formula & method & remark & effective workfunction Φ$_{eff}$ [eV] \\
\hline
amorphous silica covered by V$_{3}$In & ML-r2SCAN & a learned potential made the glass; this method failed a lab check & 4.1 \\
amorphous silica covered by AuGa & ML-r2SCAN & a learned potential made the glass; this method failed a lab check & 4.3 \\
amorphous hafnium oxide covered by Ca$_{3}$Nb & ML-r2SCAN & a learned potential made the glass; this method failed a lab check & 3.2 \\
amorphous silica covered by crystalline HfMo & ML-r2SCAN & a learned potential made the glass; this method failed a lab check & 3.8 \\